Estimated by a model fitted to DFT

Task: estimate the ML-predicted HSE06 result for lutetium replacing a silicon atom beside aluminum on the hafnium site in zircon-type HfSiO4 (remark: shallow levels aren't counted).
Answer: +1/0 level, VBM-referenced 0.5 eV

Task: estimate the ML-predicted HSE06 result for Lu on Hf's site next to interstitial Mn in ferroelectric orthorhombic HfO2.
Answer: binding energy in the neutral charge state 3.47 eV

Task: estimate the ML-estimated HSE06 result for the first-neighbour pair formed by the Zn_Ga substitutional defect and Re occupying one Ga site in zinc-blende GaP.
Answer: binding energy in the neutral charge state 1.41 eV

Task: estimate the surrogate HSE06 result for the Be_Y-Be_i pair in bixbyite Y2O3.
Answer: fixed-charge binding energy for Be_Y(-1) + Be_i(+2) → Be_Y–Be_i(+1) 1.73 eV

Task: estimate the ML-estimated HSE06 result for the 1NN complex of As at a site normally held by Si with the Mg_C substitutional defect in 4H-SiC (P63mc).
Answer: pair binding energy (As_Si(+1) + Mg_C(0) → As_Si–Mg_C(+1)) 1.1 eV

Q: What does ML-predicted HSE06 give for C interstitial in charge state +2 in bixbyite Sc2O3?
A: The activation energy for migration is 1.81 eV.

Task: estimate the estimated HSE06 result for a single Zn atom replacing B adjacent to the Re-on-B substitution in zinc-blende BAs (remark: shallow levels aren't counted).
Answer: ε(0/-1) above the valence band maximum 1.56 eV

Task: estimate the ML-HSE06 result for the +3 state of the N interstitial in α-quartz SiO2.
Answer: migration enthalpy 1.38 eV

Q: What does ML-HSE06 give for an interstitial C atom adjacent to Si occupying one O site in cuprite Cu2O (remark: shallow levels aren't counted)?
A: The transition level above valence band (+1/0) is 0.91 eV.

Task: estimate the estimated r2SCAN result for mobile interstitial O in Al (Fm-3m) (fcc).
Answer: hopping barrier for long-range diffusion 0.91 eV

Q: What does estimated HSE06 give for B on Zn's site next to Se on O's site in InGaZnO4 (P2/m) (an ordered alloy)?
A: The energy lowering upon pairing, B_Zn(+1) + Se_O(0) → B_Zn–Se_O(+1) is 0.63 eV.

Task: estimate the estimated r2SCAN result for Ge atom at an interstitial site in charge state 0 in ZnTe (F-43m) (zinc-blende).
Answer: migration barrier 0.52 eV